Surrogate-model predictions for materials that may not exist (not calculations):

Crystal	Space group	System	Theory	Remark	Result
monoclinic Sr3Ga2P4	C2/c	carbon replacing phosphorus	ML-r2SCAN with HSE06 band edges	further charges may be stable	E(0/1-) - E_VBM 0.25 eV
triclinic ZnSc14TcO24	P-1	-	ML-DFT (r2SCAN)	-	predicted energy band gap 2.01 eV
cubic Y3Au3Sb4	I-43d	nickel replacing gold	ML-hybrid DFT (HSE06)	further charges may be stable	E(1+/0) - E_VBM 0.25 eV
monoclinic AgHZrOF4	P21	(10-1) slab, from the bulk band edges	ML-DFT (r2SCAN)	-	ionisation energy 6.71 eV
orthorhombic Ti2BeMo3	Cmmm	-	ML-DFT (r2SCAN)	-	formation energy per atom -0.05 eV per atom
rhombohedral ScInS2	R-3m	-	ML-DFT (r2SCAN)	-	electronic dielectric constant 9.4
IrSn/O-terminated diamond (001) metal-semiconductor junction	-	-	ML-DFT (r2SCAN)	-	interface energy E_int -1.17 J/m2
a-Ge16Sb5Te69Se10	-	-	an ML model of a learned potential	-	density 5.36 g/cm^3